Estimated by a model fitted to DFT

estimated HSE06 run on La2O3, Br_int in charge state +1, hexagonal finished: diffusion barrier = 1.13 eV
ML-HSE06 run on anatase TiO2, complex of the K_Ti substitutional defect and the W_Ti substitutional defect at nearest-neighbour separation (remark: shallow levels aren't counted) finished: +3/+2 transition level relative to the CBM (downward) = 2.74 eV
surrogate HSE06 run on monoclinic HfO2 (P21/c), complex of As substituting for O and a Cu_i interstitial finished: pair binding energy (As_O(+5) + Cu_i(+2) → As_O–Cu_i(+7)) = -1.64 eV
ML-predicted HSE06 run on α-quartz SiO2, O vacancy paired with a Cu interstitial (remark: shallow levels aren't counted) finished: ε(+3/+1) above the valence band maximum = 1.3 eV
surrogate HSE06 run on antiferrodistortive SrTiO3, Ga_Sr-Ge_Ti complex finished: energy released by the reaction Ga_Sr(+1) + Ge_Ti(0) → Ga_Sr–Ge_Ti(+1) = -0.02 eV
ML-predicted HSE06 run on 2H-MoS2 (P63/mmc), nearest-neighbour configuration of the H_i defect and the Si-on-S substitution finished: binding energy when E_F lies at mid-gap = 1.72 eV
ML-estimated r2SCAN run on SiC, vacancy-mediated Co_Si (V_Si partner) carrying total charge +1, 4H finished: diffusion barrier = 5.08 eV
ML-HSE06 run on w-AlN, complex of an interstitial Ni atom and Ga on the Al sublattice at nearest-neighbour separation (remark: shallow levels aren't counted) finished: (+1/0) level measured from the valence band maximum = 2.55 eV
surrogate HSE06 run on quartz-type GeO2, As_O-P_O pair finished: binding energy of the pair in charge state 0 = 2.41 eV
ML-HSE06 run on corundum (Al2O3), Ca on Al's site next to interstitial Al finished: binding energy (positive if they attract) (between neutral defects) = 7.9 eV
ML-HSE06 run on Hf0.5Zr0.5O2 in hafnia's polar orthorhombic form, with Hf and Zr in alternate (001) planes, C on the Zr sublattice paired with Be occupying one Zr site at nearest-neighbour distance (remark: shallow levels aren't counted) finished: ε(0/-2) above the valence band maximum = 1.62 eV
estimated HSE06 run on monoclinic ZrO2, Re on the Zr sublattice next to a single Co interstitial finished: binding energy with the Fermi level at mid-gap = -0.07 eV
surrogate HSE06 run on GaP (F-43m), S in interstitial configuration in the 0 charge state, zinc-blende finished: migration enthalpy = 1.06 eV
ML-predicted HSE06 run on MgO (Fm-3m), -1 state of Fe_Mg with a neighbouring V_Mg, rock-salt finished: rate-limiting migration barrier = 2.26 eV
ML-predicted HSE06 run on SiGe, ordered as zinc blende (the real alloy is random), germanium vacancy beside magnesium replacing a silicon atom finished: binding energy, neutral complex from neutral partners = 1.91 eV
ML-predicted HSE06 run on In2O3 (Ia-3), P on interstitial sites, q = +1, bixbyite finished: long-range migration barrier = 1.68 eV
ML-estimated r2SCAN run on Ge (Fd-3m), Se_Ge with a neighbouring V_Ge in the -2 charge state, diamond-cubic finished: long-range migration barrier = 1.35 eV
surrogate HSE06 run on zinc-blende GaAs, Cu_Ga-O_i pair finished: binding energy, neutral complex from neutral partners = 0.25 eV
estimated HSE06 run on hexagonal GaN, Ba on the Ga sublattice adjacent to one Cd atom in place of a host Ga atom finished: binding energy (positive if they attract) (between neutral defects) = 0.81 eV
estimated HSE06 run on diamond, O at a C site paired with interstitial C (remark: shallow levels aren't counted) finished: thermodynamic -1/-2 level above the valence band = 5.13 eV
ML-predicted r2SCAN run on HfSiO4 (I41/amd), interstitially diffusing As, q = +5, zircon-type finished: hopping barrier for long-range diffusion = 1.4 eV
ML-HSE06 run on crystalline InGaZnO4, with Ga and Zn ordered in rows, one K atom in place of a host In atom immediately neighbouring substitutional As on the O site (remark: shallow levels aren't counted) finished: energy of the +1/-1 transition above the valence band top = 2.15 eV
ML-estimated r2SCAN run on Ga2O3 (C2/m), Mo migration by the interstitial mechanism, β-phase, charge +1 finished: rate-limiting migration barrier = 0.74 eV
estimated HSE06 run on bixbyite Y2O3, Li_Y-C_i complex finished: binding energy (attraction positive) for Li_Y(-2) + C_i(+4) → Li_Y–C_i(+2) = 4.33 eV